{"compound": "a-Zr₀.₅₆Lu₀.₃₁Si₀.₁₃O₁.₈₄₅", "method": "ML-r2SCAN with HSE06's shift", "remark": "a learned potential made the glass; this method failed a lab check", "estimated optical band gap (Tauc) [eV]": 5.3}
{"compound": "a-Nb₀.₆₅Zr₀.₃₅O₂.₃₂₅", "method": "ML-r2SCAN with HSE06's shift", "remark": "a learned potential made the glass; this method failed a lab check", "estimated optical band gap (Tauc) [eV]": 4.3}
{"compound": "a-Ti₀.₃₉Si₀.₃₁Al₀.₂₁B₀.₀₉O₁.₈₅", "method": "ML-r2SCAN with HSE06's shift", "remark": "a learned potential made the glass; this method failed a lab check", "estimated optical band gap (Tauc) [eV]": 4.4}
{"compound": "amorphous Ca58W24Ta18 oxide", "method": "ML-r2SCAN with HSE06's shift", "remark": "a learned potential made the glass; this method failed a lab check", "estimated optical band gap (Tauc) [eV]": 4.6}
{"compound": "amorphous Ge36Te49Se15", "method": "ML-r2SCAN with HSE06's shift", "remark": "a learned potential made the glass; this method failed a lab check", "estimated optical band gap (Tauc) [eV]": 0.6}
{"compound": "amorphous Hf70Zr18Ti7Sr5 oxide", "method": "ML-r2SCAN with HSE06's shift", "remark": "a learned potential made the glass; this method failed a lab check", "estimated optical band gap (Tauc) [eV]": 4.6}
{"compound": "amorphous Si69La21Nb10 oxide", "method": "ML-r2SCAN with HSE06's shift", "remark": "a learned potential made the glass; this method failed a lab check", "estimated optical band gap (Tauc) [eV]": 5.0}
{"compound": "a-Nb₀.₄₅Pb₀.₄₃Al₀.₁₂O₁.₇₃₅", "method": "ML-r2SCAN with HSE06's shift", "remark": "a learned potential made the glass; this method failed a lab check", "estimated optical band gap (Tauc) [eV]": 3.8}
{"compound": "a-W₀.₅₁Ti₀.₄₂Hf₀.₀₇O₂.₅₁", "method": "ML-r2SCAN with HSE06's shift", "remark": "a learned potential made the glass; this method failed a lab check", "estimated optical band gap (Tauc) [eV]": 4.0}
{"compound": "amorphous Sb7Te45Sn48", "method": "ML-r2SCAN with HSE06's shift", "remark": "a learned potential made the glass; this method failed a lab check", "estimated optical band gap (Tauc) [eV]": 0.4}
{"compound": "a-P₉Ru₆Se₄₇Te₃₈", "method": "ML-r2SCAN with HSE06's shift", "remark": "a learned potential made the glass; this method failed a lab check", "estimated optical band gap (Tauc) [eV]": 0.9}
{"compound": "a-As₅₆Ge₈Se₃₆", "method": "ML-r2SCAN with HSE06's shift", "remark": "a learned potential made the glass; this method failed a lab check", "estimated optical band gap (Tauc) [eV]": 1.2}
{"compound": "a-Al₀.₅₁Ga₀.₃₅Si₀.₁₄O₁.₅₇", "method": "ML-r2SCAN with HSE06's shift", "remark": "a learned potential made the glass; this method failed a lab check", "estimated optical band gap (Tauc) [eV]": 4.5}
{"compound": "a-AlBNaOxNy (Al:B:Na = 70:28:2, O:N = 61:39)", "method": "ML-r2SCAN with HSE06's shift", "remark": "a learned potential made the glass; this method failed a lab check", "estimated optical band gap (Tauc) [eV]": 4.9}
{"compound": "a-In₆S₂₂Se₇₂", "method": "ML-r2SCAN with HSE06's shift", "remark": "a learned potential made the glass; this method failed a lab check", "estimated optical band gap (Tauc) [eV]": 1.5}
{"compound": "a-B₀.₆₉Y₀.₁₂Ge₀.₁La₀.₀₉O₁.₅₅", "method": "ML-r2SCAN with HSE06's shift", "remark": "a learned potential made the glass; this method failed a lab check", "estimated optical band gap (Tauc) [eV]": 6.4}
{"compound": "a-Ti₀.₅₇Si₀.₄₃O₂", "method": "ML-r2SCAN with HSE06's shift", "remark": "a learned potential made the glass; this method failed a lab check", "estimated optical band gap (Tauc) [eV]": 4.4}
{"compound": "amorphous Hf70B30 oxynitride with 34% N", "method": "ML-r2SCAN with HSE06's shift", "remark": "a learned potential made the glass; this method failed a lab check", "estimated optical band gap (Tauc) [eV]": 3.8}
{"compound": "a-Zr₀.₃₆Ti₀.₂₂P₀.₂₂Nb₀.₂O₂.₂₁", "method": "ML-r2SCAN with HSE06's shift", "remark": "a learned potential made the glass; this method failed a lab check", "estimated optical band gap (Tauc) [eV]": 4.3}
{"compound": "a-Ge0.57Zr0.34Al0.09O1.96", "method": "ML-r2SCAN with HSE06's shift", "remark": "a learned potential made the glass; this method failed a lab check", "estimated optical band gap (Tauc) [eV]": 5.1}
{"compound": "amorphous As44Ge21Te35", "method": "ML-r2SCAN with HSE06's shift", "remark": "a learned potential made the glass; this method failed a lab check", "estimated optical band gap (Tauc) [eV]": 0.6}
{"compound": "amorphous Si65Ta17Sr14Co4 oxide", "method": "ML-r2SCAN with HSE06's shift", "remark": "a learned potential made the glass; this method failed a lab check", "estimated optical band gap (Tauc) [eV]": 5.3}
{"compound": "amorphous B36Si33Y16Al15 oxide", "method": "ML-r2SCAN with HSE06's shift", "remark": "a learned potential made the glass; this method failed a lab check", "estimated optical band gap (Tauc) [eV]": 6.7}
{"compound": "a-Ta₀.₅₆La₀.₃Y₀.₀₉Si₀.₀₅O₂.₀₈₅", "method": "ML-r2SCAN with HSE06's shift", "remark": "a learned potential made the glass; this method failed a lab check", "estimated optical band gap (Tauc) [eV]": 5.0}